Estimated by a model fitted to DFT

estimated r²SCAN+rVV10 predicts that tetragonal BaMoO4(001) on tetragonal LiOH(001) has a work of separation of 0.35 J m⁻². estimated r²SCAN+rVV10 gives Ti(0001) on Si3N4(0001) (β-silicon nitride structure) (remark: this method failed its lab check) a work of separation of 4.47 J m⁻². estimated r²SCAN+rVV10 predicts that bcc Cr(110) on tetragonal CoPt(100) has a work of separation of 4.93 J m⁻². estimated r²SCAN+rVV10 gives cubic YPd3(100) on rhombohedral RbLuSe2(0001) (remark: this method failed a lab check: work of separation) a work of separation of 0.48 J m⁻². estimated r²SCAN+rVV10 gives orthorhombic Nb2C(201) on orthorhombic CsCuO(110) (remark: this method failed a lab check: work of separation) a work of separation of 1.38 J m⁻². estimated r²SCAN+rVV10 gives Pm-3m LuMg(100) on P63/mmc Pm(0001) a work of separation of 2.1 J m⁻². estimated r²SCAN+rVV10 gives tetragonal V3B2(110) on half-Heusler LiAlSi(110) (remark: this method failed a lab check: work of separation) a work of separation of 3.43 J m⁻². estimated r²SCAN+rVV10 gives P63/mcm Sc5Ge3(10-10) on P21/c SrNb2O6(011) (remark: this method failed a lab check: work of separation) a work of separation of 2.02 J m⁻². estimated r²SCAN+rVV10 predicts that B1 LuN(100) on cubic GaN(100) has a work of separation of 2.4 J m⁻². estimated r²SCAN+rVV10 predicts that Mn5Si3-type Ti5Si3(10-10) on t-HfO2(100) (remark: this method failed a lab check: work of separation) has a work of separation of 2.89 J m⁻². estimated r²SCAN+rVV10 predicts that tetragonal Zr9S2(001) on cubic NbO(100) has a work of separation of 3.65 J m⁻². estimated r²SCAN+rVV10 predicts that the SnO2(101)–Ti(0001) interface (remark: this method failed a lab check: a work of adhesion's change between two substrates) has a work of separation of 7.14 J m⁻².